Surrogate-model predictions

crystal & functional & remark & work of separation W_sep [J/m^2] \\
\hline
C49 ZrSi2(010) on top of cubic BaSnO3(100) & ML-r2SCAN+rVV10 & this method failed a lab check: work of separation & 2.72 \\
Pm-3m NbRh3(100) on Pm-3m ErMg(111) & ML-r2SCAN+rVV10 & - & 3.99 \\
monoclinic V2O5(001) on top of α-Li3N(10-10) & ML-r2SCAN+rVV10 & - & 1.36 \\
Pm-3m LuPd(111) on P-3m1 PtSe2(0001) & ML-r2SCAN+rVV10 & - & 2.26 \\
Mo(110) on SnO(001) (litharge structure) & ML-r2SCAN+rVV10 & this method failed a lab check: a work of adhesion's change between two substrates & 1.73 \\
Au(001) on CaZrO3(001) (orthorhombic perovskite structure) & ML-r2SCAN+rVV10 & this method failed a lab check: a work of adhesion's change between two substrates & 0.94 \\
F-43m CdSe(111)A on R-3m Ca2PI(0001) & ML-r2SCAN+rVV10 & - & 0.67 \\
TiSi2(010) [Fddd] on top of hexagonal ZrB2(0001) & ML-r2SCAN+rVV10 & - & 4.04 \\
cubic YPt3(110) on top of tetragonal CuInS2(110) & ML-r2SCAN+rVV10 & this method failed a lab check: work of separation & 2.38 \\
L10 NbIr(101) on top of tetragonal AgInSe2(110) & ML-r2SCAN+rVV10 & this method failed a lab check: work of separation & 2.11 \\
CoAl(110)/sinoite-type Si2N2O(010) & ML-r2SCAN+rVV10 & this method failed its lab check & 2.14 \\
CsCl-type NdCd(110) on top of trigonal CaI2(0001) & ML-r2SCAN+rVV10 & this method failed a lab check: work of separation & 0.29 \\
Cmc21 Gd3GaO6(110) on Fm-3m MgS(100) & ML-r2SCAN+rVV10 & - & 0.96 \\
Sb(0001)/tugarinovite-type MoO2(100) & ML-r2SCAN+rVV10 & this method has passed no lab check, and failed one on pairs that react & 0.52 \\
pyrochlore Bi2Ir2O7(110) on top of tetragonal AlInAs2(100) [zincblende (110)] & ML-r2SCAN+rVV10 & this method failed a lab check: work of separation & 1.85 \\
chalcopyrite-type CuPN2(101) on top of cubic CdSe(110) & ML-r2SCAN+rVV10 & - & 1.07 \\
hexagonal WN(0001) on top of rhombohedral KLaS2(10-11) & ML-r2SCAN+rVV10 & this method failed a lab check: work of separation & 1.41 \\
monoclinic TaSe3(001) on top of antiperovskite Na3OCl(110) & ML-r2SCAN+rVV10 & this method failed a lab check: work of separation & 0.46 \\
hexagonal MoC(11-20) on top of A15 Nb3Au(111) & ML-r2SCAN+rVV10 & - & 4.6 \\
rhombohedral NaYS2(10-14) on top of trigonal CaMg2Sb2(0001) & ML-r2SCAN+rVV10 & - & 0.81 \\
cubic LuPd(100) on top of cubic Cu3Au(100) & ML-r2SCAN+rVV10 & - & 3.29 \\
hexagonal TaS2(0001) on top of C15 YNi2(111) & ML-r2SCAN+rVV10 & - & 2.78 \\
cubic PtAl(111) on top of bcc Nb(110) & ML-r2SCAN+rVV10 & - & 4.16 \\
orthorhombic FeAl3Si2(001) on top of orthorhombic BaAg2(011) & ML-r2SCAN+rVV10 & - & 1.84 \\
rhombohedral KLaO2(0001) on top of δ-ZnCl2(010) & ML-r2SCAN+rVV10 & - & 0.3 \\
rhombohedral LaCuO3(01-12) on top of cubic MgAu(111) & ML-r2SCAN+rVV10 & - & 4.61 \\
tetragonal Zr5Te4(100) on top of α-CdP2(100) & ML-r2SCAN+rVV10 & this method failed a lab check: work of separation & 0.44 \\
cubic Fe(111) on top of orthorhombic FeSe2(010) & ML-r2SCAN+rVV10 & this method failed a lab check: work of separation & 2.26 \\
WC-type MoP(10-10) on top of cubic Nb3Sn(110) & ML-r2SCAN+rVV10 & - & 4.07 \\
L10 MnPt(001) on top of orthorhombic LaRh(010) & ML-r2SCAN+rVV10 & - & 2.89 \\
orthorhombic Cu3Sn(100) on top of D03 LaMg3(110) & ML-r2SCAN+rVV10 & - & 2.06 \\
Pm-3m ZrRu(100) on I4/mmm SrO2(001) & ML-r2SCAN+rVV10 & this method failed a lab check: work of separation & 7.46 \\